ML estimates for materials that may not exist:

Formula; Space group; Theory; Remark; Result
GeSe monolayer in contact with RhTe₂; -; ML-r²SCAN+rVV10 with HSE06 band edges; this method failed a lab check; barrier height Φ_Bn 1.54 eV
AgCuNbTaZn₄(114) slab; Pmmn; ML-r²SCAN; -; surface energy γ 1.69 J/m2